A fitted model's guesses for real and hypothetical materials (not calculations)

We ran ML-r2SCAN+rVV10 on Sr$_2$NBr (0001) with a Ni$_2$Si (100) overlayer, coincidence cell 2 (remark: this method failed a lab check) and found that its work of interfacial separation is 0.64 J/m².
We ran ML-r2SCAN+rVV10 on P63mc CdSe(0001)A on P-3m1 SrMg2P2(0001) (remark: this method failed a lab check) and found that its work of interfacial separation is 0.89 J/m².
When B$_6$P (0001) with a TiS$_2$ (0001) overlayer, coincidence cell 3 is calculated with ML-r2SCAN+rVV10 (remark: this method failed a lab check), the work of interfacial separation is 1.77 J/m².
When ZrGeTe$_4$ (010) with a TbHg (100) overlayer is calculated with ML-r2SCAN+rVV10 (remark: this method failed a lab check), the work of interfacial separation is 2.17 J/m².
We ran ML-r2SCAN+rVV10 on RuAl$_2$ (001) with a CoSb$_3$ (110) overlayer (remark: this method failed a lab check) and found that its work of interfacial separation is 2.35 J/m².
We ran ML-r2SCAN+rVV10 on Ba$_2$OTe (001) with a SnTe (100) overlayer (remark: this method failed a lab check) and found that its work of interfacial separation is 0.45 J/m².
We ran ML-r2SCAN+rVV10 on Sr$_2$GeSe$_4$ (010) with a Fe$_3$C (110) overlayer, coincidence cell 3 (remark: this method failed a lab check) and found that its work of interfacial separation is 1.28 J/m².
When Cu$_3$Al (001) with a hexagonal NbN (10$\bar{1}$0) overlayer is calculated with ML-r2SCAN+rVV10 (remark: this method failed a lab check), the work of interfacial separation is 2.04 J/m².
When ZrRu (100) with a Ti$_2$C (100) overlayer is calculated with ML-r2SCAN+rVV10 (remark: this method failed a lab check), the work of interfacial separation is 4.72 J/m².
When P63/mmc Pt2Si3(0001) on P-4m2 AlGaAs2(112) [zincblende (110)] is calculated with ML-r2SCAN+rVV10 (remark: this method failed a lab check), the work of interfacial separation is 1.60 J/m².
When Cs$_2$PbCl$_6$ (110) with a cubic CdSe (100) overlayer is calculated with ML-r2SCAN+rVV10 (remark: this method failed a lab check), the work of interfacial separation is 0.40 J/m².
We ran ML-r2SCAN+rVV10 on P63/mmc Ru(0001) on P-3m1 Hf2N2S(0001) (remark: this method failed a lab check) and found that its work of interfacial separation is 2.40 J/m².
When SrCuAs (0001) with a LuNbO$_4$ (010) overlayer is calculated with ML-r2SCAN+rVV10 (remark: this method failed a lab check), the work of interfacial separation is 0.75 J/m².
When CdTe (110) with a Ni$_3$S$_2$ (01$\bar{1}$2) overlayer is calculated with ML-r2SCAN+rVV10 (remark: this method failed a lab check), the work of interfacial separation is 0.74 J/m².
We ran ML-r2SCAN+rVV10 on Pm-3n Nb3Sn(100) on C2/m Ga2O3(100) (remark: this method failed a lab check) and found that its work of interfacial separation is 1.72 J/m².
When SmRh (111) with an Ir (100) overlayer is calculated with ML-r2SCAN+rVV10 (remark: this method failed a lab check), the work of interfacial separation is 4.37 J/m².
We ran ML-r2SCAN+rVV10 on Cmcm Sr3Sn2O7(100) on I4/mmm Ba4Sb2O(101) (remark: this method failed a lab check) and found that its work of interfacial separation is 0.86 J/m².
When PbZrO$_3$ (001) with a SrSe (100) overlayer is calculated with ML-r2SCAN+rVV10 (remark: this method failed a lab check), the work of interfacial separation is 1.30 J/m².
We ran ML-r2SCAN+rVV10 on IrP$_3$ (100) with a HfSe$_2$ (0001) overlayer (remark: this method failed a lab check) and found that its work of interfacial separation is 0.29 J/m².
We ran ML-r2SCAN+rVV10 on MgB$_7$ (001) with a FeNi (101) overlayer (remark: this method failed a lab check) and found that its work of interfacial separation is 3.32 J/m².
When Si (100) with a CaTiO$_3$ (100) overlayer, coincidence cell 3 is calculated with ML-r2SCAN+rVV10 (remark: this method failed a lab check), the work of interfacial separation is 1.52 J/m².
When P4/nmm PbBrF(001) on R-3c LaAlO3(11-20) is calculated with ML-r2SCAN+rVV10 (remark: this method failed a lab check), the work of interfacial separation is 0.51 J/m².
We ran ML-r2SCAN+rVV10 on Fm-3m LiH(100) on R-3m TlBiTe2(0001) (remark: this method failed a lab check) and found that its work of interfacial separation is 0.21 J/m².
We ran ML-r2SCAN+rVV10 on P63/mmc Pm(0001) on P31c Si3N4(10-10) (remark: this method failed a lab check) and found that its work of interfacial separation is 3.53 J/m².
When Fm-3m Fe3Al(111) on Fm-3m YB12(111) is calculated with ML-r2SCAN+rVV10 (remark: this method failed a lab check), the work of interfacial separation is 4.91 J/m².
When hexagonal Co (0001) with a SrF$_2$ (111) overlayer is calculated with ML-r2SCAN+rVV10 (remark: this method failed a lab check), the work of interfacial separation is 0.79 J/m².
We ran ML-r2SCAN+rVV10 on InP (110) with a Ca$_3$V$_2$O$_8$ (11$\bar{2}$) overlayer (remark: this method failed a lab check) and found that its work of interfacial separation is 0.80 J/m².
We ran ML-r2SCAN+rVV10 on P63/mmc Re(10-10) on P6/mmm YGa2(11-20) (remark: this method failed a lab check) and found that its work of interfacial separation is 3.76 J/m².
When I-42d AgInS2(101) on I4/mmm Ba2ZnN2(001) is calculated with ML-r2SCAN+rVV10 (remark: this method failed a lab check), the work of interfacial separation is 1.05 J/m².
When P-3m1 ZrTe2(0001) on P42/n Ag4SiO4(101) is calculated with ML-r2SCAN+rVV10 (remark: this method failed a lab check), the work of interfacial separation is 0.61 J/m².
We ran ML-r2SCAN+rVV10 on BaZnOS (010) with a BaMg$_2$Sb$_2$ (0001) overlayer (remark: this method failed a lab check) and found that its work of interfacial separation is 0.55 J/m².
We ran ML-r2SCAN+rVV10 on SiC (111)A [F$\bar{4}$3m] with an IrSi (101) overlayer, coincidence cell 2 (remark: this method failed a lab check) and found that its work of interfacial separation is 4.31 J/m².